Surrogate-model predictions

crystal & space group & case & method & result \\
\hline
baddeleyite (zirconium dioxide) & - & tungsten-for-zirconium substitution adjacent to a nitrogen interstitial & ML-predicted hybrid DFT (HSE06) & binding energy (positive if bound) for W(Zr)⁻ + Nᵢ²⁻ -> (W(Zr)-Nᵢ)³⁻ 0.17 eV \\
HfZrO4 & Pc & Al on Zr's site next to Ta on Zr's site, an ordered alloy & ML-predicted hybrid DFT (HSE06) & binding energy (positive if bound) for Al(Zr)⁻ + Ta(Zr)⁴⁻ -> (Al(Zr)-Ta(Zr))⁵⁻ -0.23 eV \\
c-indium(III) oxide & - & calcium-for-indium substitution adjacent to a zirconium-for-indium substitution & ML-hybrid DFT (HSE06) & binding energy (positive if bound) for Ca(In)⁻ + Zr(In)⁺ -> (Ca(In)-Zr(In))⁰ 0.54 eV \\
zinc oxide & - & molybdenum-for-zinc substitution adjacent to a native zinc interstitial & ML-estimated hybrid DFT (HSE06) & binding energy (positive if bound) for Mo(Zn)⁺ + Znᵢ²⁺ + e⁻ -> (Mo(Zn)-Znᵢ)²⁺ 0.19 eV \\
calcium fluoride & #225 & aluminum-for-calcium substitution adjacent to a nitrogen-for-fluorine substitution & estimated hybrid DFT (HSE06) & binding energy (positive if bound) for Al(Ca)⁺ + N(F)⁰ -> (Al(Ca)-N(F))⁺ 1.09 eV \\
alpha-aluminum oxide & #167 & silicon-for-aluminum substitution adjacent to a nitrogen interstitial & estimated hybrid DFT (HSE06) & binding energy (positive if bound) for Fermi energy at the valence band edge -0.84 eV \\
silicon & - & substitutional oxygen dopant adjacent to a manganese interstitial & ML-estimated hybrid DFT (HSE06) & binding energy (positive if bound) for Fermi energy at mid-gap 2.05 eV \\
4H-silicon carbide & - & germanium-for-silicon substitution adjacent to a potassium-for-carbon substitution & ML-predicted hybrid DFT (HSE06) & binding energy (positive if bound) for Ge(Si)⁰ + K(C)⁻ -> (Ge(Si)-K(C))⁻ 0.38 eV \\
monoclinic HfO2 & P21/c & Mg on Hf's site next to Re on Hf's site & ML-predicted hybrid DFT (HSE06) & binding energy (positive if bound) for Fermi energy at the conduction band edge -0.89 eV \\
α-quartz germania & #152 & manganese interstitial adjacent to a vanadium interstitial & ML-hybrid DFT (HSE06) & binding energy (positive if bound) for Mnᵢ⁺ + vanadiumᵢ⁺ -> (Mnᵢ-vanadiumᵢ)²⁺ 0.07 eV \\
aluminum nitride & - & scandium-for-aluminum substitution adjacent to a vanadium interstitial & estimated hybrid DFT (HSE06) & binding energy (positive if bound) for Sc(Al)⁰ + vanadiumᵢ³⁺ -> (Sc(Al)-vanadiumᵢ)³⁺ 0.17 eV \\
gallium phosphide & - & lithium-for-gallium substitution adjacent to a carbon interstitial & ML-predicted hybrid DFT (HSE06) & binding energy (positive if bound) for Fermi energy at the conduction band edge -0.44 eV \\
beta-gallium(III) oxide & - & lithium-for-gallium substitution adjacent to an iron interstitial & estimated hybrid DFT (HSE06) & binding energy (positive if bound) for Fermi energy at mid-gap 2.67 eV \\
A-lanthana & - & copper-for-lanthanum substitution adjacent to a native oxygen interstitial & ML-estimated hybrid DFT (HSE06) & binding energy (positive if bound) for Cu(La)⁻ + Oᵢ⁰ -> (Cu(La)-Oᵢ)⁻ 0.51 eV \\
copper(I) oxide & #224 & cadmium-for-copper substitution adjacent to a beryllium interstitial & ML-estimated hybrid DFT (HSE06) & binding energy (positive if bound) for Cd(Cu)⁺ + Beᵢ²⁺ -> (Cd(Cu)-Beᵢ)³⁺ -0.95 eV \\
MgO & Fm-3m & Na on Mg's site next to Y on Mg's site & ML-predicted hybrid DFT (HSE06) & binding energy (positive if bound) for Fermi energy at the conduction band edge 0.34 eV \\
wurtzite beryllium oxide & #186 & oxygen-site vacancy adjacent to a lithium interstitial & ML-hybrid DFT (HSE06) & binding energy (positive if bound) for Fermi energy at mid-gap 1.08 eV \\
molybdenite (molybdenum disulphide) & #194 & nitrogen-for-sulfur substitution adjacent to a zirconium-for-molybdenum substitution & surrogate hybrid DFT (HSE06) & binding energy (positive if bound) for neutral pair from neutral constituents 0.62 eV \\
CuAu-I ordered In₀.₅Ga₀.₅As & #115 & strontium-for-gallium substitution adjacent to a gallium-site vacancy, an ordered alloy & estimated hybrid DFT (HSE06) & binding energy (positive if bound) for neutral pair from neutral constituents 1.04 eV \\
ceria (cerium dioxide) & - & potassium-for-cerium substitution adjacent to a chlorine interstitial & ML-estimated hybrid DFT (HSE06) & binding energy (positive if bound) for neutral pair from neutral constituents 3.01 eV \\
2H-WSe2 & P63/mmc & La on W's site next to P on W's site & surrogate hybrid DFT (HSE06) & binding energy (positive if bound) for neutral pair from neutral constituents 1.16 eV \\
wurtzite GaN & P63mc & Si on Ga's site next to interstitial Cr & surrogate hybrid DFT (HSE06) & binding energy (positive if bound) for Si(Ga)⁺ + Crᵢ²⁺ -> (Si(Ga)-Crᵢ)³⁺ -0.96 eV \\
anatase (titanium dioxide) & - & zinc-for-titanium substitution adjacent to a copper interstitial & ML-predicted hybrid DFT (HSE06) & binding energy (positive if bound) for Zn(Ti)⁻ + Cuᵢ²⁺ -> (Zn(Ti)-Cuᵢ)⁺ 0.83 eV \\
alpha-quartz SiO2 & P3221 & Al on Si's site next to Cd on Si's site & ML-predicted hybrid DFT (HSE06) & binding energy (positive if bound) for neutral pair from neutral constituents 1.25 eV \\